Machine-learning estimates, not calculations

Formula; Symmetry; System; Theory; Binding energy (positive if bound) for E_F = E_v + E_g/2 [eV]
IGZO; P2/m, monoclinic; pair made of tantalum substituting for indium and the lithium interstitial, an ordered alloy; estimated HSE06 hybrid DFT; -0.57